Estimated by a model fitted to DFT

monoclinic hafnium dioxide [P2_1/c], Br_O–Cd_Hf complex
functional: ML-predicted HSE
binding energy Eb (positive means attraction) for Br_O⁺ + Cd_Hf²⁻ → (Br_O–Cd_Hf)⁻: 1.36 eV